Surrogate-model predictions

estimated HSE06 gives Te occupying one O site with F at a site normally held by O as its nearest neighbour in monoclinic HfO2 (P21/c) a binding energy (positive if they attract) (F_O(-1) + Te_O(-2) → F_O–Te_O(-3)) of 1.2 eV.

estimated HSE06 predicts that La substituting for Ga immediately neighbouring the Fe_Ga substitutional defect in wurtzite GaN has a binding energy (positive if they attract) (Fe_Ga(0) + La_Ga(+1) → Fe_Ga–La_Ga(+1)) of 0.44 eV.